According to ML-r2SCAN, Ba4Lu3AlAu4Se12 [I212121, #24] has an average electron effective mass of 0.50 m_e.

At the ML-r2SCANh level, KW2O5(AsO4) [P212121, #19] (remark: without LO-TO splitting) shows a maximum zone-center phonon frequency (no LO-TO splitting) of 1087 cm-1.

At the ML-PBEsol level, intermetallic MgIn2 [Pm-3m, #221] shows an estimated band gap Eg of 0.00 eV.

At the ML-HSE06 level, interstitial Li in CeO2 [Fm-3m] (remark: further charges may be stable) shows a transition level ε(+/0) measured from the VBM of 3.12 eV.

At the ML-r2SCAN+rVV10 level, the nickel gallium aluminum sulfide Ni2GaAlS5 [P63mc, #186] shows a modulus of rigidity of 37.9 GPa.

According to ML-r2SCAN, intermetallic MnIr5 [Cmmm, #65] has a plasma energy of 4.94 eV.

According to ML-r2SCAN+rVV10, tetragonal Y2BiO2(103) on top of A15 Nb3Au(100) (remark: this method failed a lab check) has a work of interfacial separation of 2.13 J m⁻².

According to ML-r2SCAN+rVV10, BeInPSe [R3m, #160] has an average electron effective mass of 0.265 m_e.

According to ML-r2SCAN+rVV10, a-Si–Zr–Ba–Al–O (17.1 at.% Si, 8 at.% Zr, 6.5 at.% Ba, 4.7 at.% Al and 63.7 at.% O) (remark: a learned potential made the glass) has an energy of formation from the elements of -3.24 eV atom⁻¹.

According to ML-r2SCAN, a (011)-oriented surface of gallium manganese phosphide GaMnP [Pnma, #62] has a WF of 4.49 eV.

At the ML-r2SCAN on a learned potential's paths level, Ag vacancy diffusion in Ag2GeS3 [I41/acd, #142] (path: the easiest) shows a migration barrier of 0.30 eV.

At the ML-r2SCAN level, a TiIr3 contact to InGaP2(110) shows an interfacial energy γ of 0.52 J m⁻².

At the ML-RPBE level, a (10-1)-oriented surface of BaGeO3 [C2/c, #15] shows a RPBE Ead(OH) of 1.67 eV.

At the ML-PBEsol level, intermetallic U2Os [I4/mcm, #140] shows a modulus of rigidity of 38.7 GPa.

According to ML-r2SCAN, ZrTi metallic glass (atomic ratio Zr:Ti = 74:26) (remark: a learned potential made the glass; the modulus is about 15% above a fully relaxed glass's) has a tensile modulus of 66 GPa.

At the ML-G0W0 with spin-orbit coupling level, the silver aluminum gallium selenide Ag2AlGaSe4 [R32, #155] shows an estimated band gap Eg of 2.05 eV.

At the ML-r2SCAN level, La7TiZn7Cu9Rh7 [Fm-3m, #225] shows a modulus of rigidity of 26.5 GPa.

According to ML-r2SCAN, the (221) surface of Fe3Mg [Pm-3m] has a WF of 3.89 eV.

At the ML-HSE06, on the structure from r2SCANh level, SrTi5O11 [Pm-3m] shows an ε∞ (HSE06) of 5.93.

At the ML-r2SCAN level, KLiSiS4 [Cmmm, #65] shows an average electron effective mass of 1.07 m_e.

At the ML-r2SCAN level, the In3Zr/amorphous HfO2 interface (remark: a learned potential made the glass; this method failed a lab check) shows an eWF of 3.87 eV.

According to ML-r2SCAN, Sr3GaSiTe2Au10 [Imma, #74] has a bulk elastic modulus of 71 GPa.

According to ML-r2SCAN+rVV10, a (01-15)-oriented surface of indium niobium oxide In3Nb2O4 [R-3m, #166] has a surface energy of 1.01 J m⁻².

At the ML-r2SCAN+rVV10 level, fcc Cu(100) on top of tetragonal CoPt(100) (remark: this method failed a lab check) shows a work of interfacial separation of 3.82 J m⁻².

According to ML-HSE06, Bi15InV16O64 [I-4m2] has an estimated band gap Eg of 3.90 eV.

At the ML-r2SCAN level, HfZr2Co14Ni5Sn2 [P63mc] shows a plasma energy of 2.15 eV.

According to ML-r2SCAN+rVV10 with HSE06 band edges, Ag(111) on MgTiO3(0001) (ilmenite structure) has a Schottky barrier height for electrons of 2.42 eV.

At the ML model of a dielectric-dependent hybrid with spin–orbit coupling level, PbTi0.25Ge0.75O3/La0.5Bi0.5Al0.25Sc0.75O3 on LaScO3(001) (remark: this method failed a lab check) shows a conduction-band offset (second layer minus the first layer) of 1.18 eV.

According to ML-r2SCAN, amorphous SiO2/HfO2 with an oxide layer of 50% La and 50% Sr (remark: a learned potential made the glass; this method failed a lab check; the HfO2 is largely crystalline) has a threshold-voltage change (ΔVTH) of -0.957 V.

At the ML-r2SCAN+rVV10 level, CsCu2NbSe4 [P-1] shows an average electron effective mass of 2.42 m_e.

According to ML-HSEsol, the lithium indium tin selenide LiInSn2Se6 [Cc, #9] (remark: without LO-TO splitting) has a maximum zone-center phonon frequency (no LO-TO splitting) of 311 cm-1.

At the ML-r2SCAN level, the silver oxide AgO [C2/c, #15] shows a ρ(300 K) of 43.7 uOhm cm.